ML-HSE06 + spin-orbit coupling predicts that Al0.5625Ga0.4375As/Ge on GaAs(001) (remark: this method failed a lab check) has a valence-band edge of Al0.5625Ga0.4375As above that of Ge of -0.9 eV.
ML-HSE06 + spin-orbit coupling predicts that the interface of Si0.875Ge0.03125Sn0.09375 with Ge0.71875Si0.28125, coherently strained to (001)-oriented Si0.125Ge0.875 (remark: this method failed a lab check) has a valence-band edge of Si0.875Ge0.03125Sn0.09375 above that of Si0.28125Ge0.71875 of -0.2 eV.